Estimates from a network trained on simulations for real and hypothetical materials (not first-principles results):

[ML-HSE06+SOC] junction between Si₀.₉₆₈₇₅Ge₀.₀₃₁₂₅ and Si₀.₇₁₈₇₅Ge₀.₂₈₁₂₅, (110) orientation, at the in-plane lattice constant of Si₀.₇₁₈₇₅Ge₀.₂₈₁₂₅ (remark: this method failed a lab check): valence band offset (first layer relative to the second layer) = -0.16 eV
[ML-HSE06] Sc₇O₃N₄ (R3m): estimated band gap = 0.00 eV